At the ML model of a dielectric-dependent hybrid + SOC level, the β-(Al₀.₇₅In₀.₂₅)₂O₃/β-(Al₀.₃₇₅Ga₀.₆₂₅)₂O₃ heterojunction, (2̄01) orientation, at the in-plane lattice constant of β-Al₁.₂₅Ga₀.₇₅O₃ (remark: this method failed a lab check) shows a hole barrier from the first layer into the second of 0.16 eV.
According to an ML model of a dielectric-dependent hybrid + SOC, β-Al0.5In0.25Ga1.25O3/β-Al1.25In0.25Ga0.5O3 on β-Al1.5In0.25Ga0.25O3(010) (remark: this method failed a lab check) has a hole barrier from the first layer into the second of 0.28 eV.
According to an ML model of a dielectric-dependent hybrid + SOC, the PbSnO₃/Ca₀.₅Pb₀.₅HfO₃ heterojunction, (001) orientation, at the in-plane lattice constant of Sr₀.₅Pb₀.₅SnO₃ (remark: this method failed a lab check) has a hole barrier from the first layer into the second of -0.45 eV.
At the ML model of a dielectric-dependent hybrid + SOC level, BiScO3/AgTaO3 on KTaO3(001) (remark: this method failed a lab check) shows a hole barrier from the first layer into the second of 0.20 eV.
At the ML model of a dielectric-dependent hybrid + SOC level, β-In0.5Ga1.5O3/β-Al1.5Ga0.5O3 on β-Al0.75Ga1.25O3(010) (remark: this method failed a lab check) shows a hole barrier from the first layer into the second of 0.24 eV.
At the ML model of a dielectric-dependent hybrid + SOC level, the Ca₀.₅Pb₀.₅HfO₃/KTa₀.₅Sb₀.₅O₃ heterojunction, (001) orientation, at the in-plane lattice constant of BaSnO₃ (remark: this method failed a lab check) shows a hole barrier from the first layer into the second of 1.09 eV.
According to an ML model of a dielectric-dependent hybrid + SOC, the β-Al₀.₇₅In₀.₂₅GaO₃/β-Al₀.₅In₀.₂₅Ga₁.₂₅O₃ heterojunction, (010) orientation, at the in-plane lattice constant of β-Al₀.₂₅In₀.₅Ga₁.₂₅O₃ (remark: this method failed a lab check) has a hole barrier from the first layer into the second of -0.08 eV.
According to an ML model of a dielectric-dependent hybrid + SOC, BaZr0.25Ti0.75O3/Ba0.5Sr0.5GeO3 on SrHfO3(001) (remark: this method failed a lab check) has a hole barrier from the first layer into the second of -0.25 eV.
According to an ML model of a dielectric-dependent hybrid + SOC, the β-(Al₀.₃₇₅Ga₀.₆₂₅)₂O₃/β-(Al₀.₇₅In₀.₂₅)₂O₃ heterojunction, (2̄01) orientation, at the in-plane lattice constant of β-Al₀.₅Ga₁.₅O₃ (remark: this method failed a lab check) has a hole barrier from the first layer into the second of -0.11 eV.
According to an ML model of a dielectric-dependent hybrid + SOC, the La₀.₅Bi₀.₅GaO₃/KTaO₃ heterojunction, (001) orientation, at the in-plane lattice constant of PbSn₀.₅Ti₀.₅O₃ (remark: this method failed a lab check) has a hole barrier from the first layer into the second of 0.65 eV.
According to an ML model of a dielectric-dependent hybrid + SOC, the CaZrO₃/KTaO₃ heterojunction, (001) orientation, at the in-plane lattice constant of Y₀.₅Bi₀.₅ScO₃ (remark: this method failed a lab check) has a hole barrier from the first layer into the second of -0.31 eV.
At the ML model of a dielectric-dependent hybrid + SOC level, the KTa₀.₅Nb₀.₅O₃/YIn₀.₇₅Lu₀.₂₅O₃ heterojunction, (001) orientation, at the in-plane lattice constant of LaSc₀.₂₅In₀.₇₅O₃ (remark: this method failed a lab check) shows a hole barrier from the first layer into the second of 0.09 eV.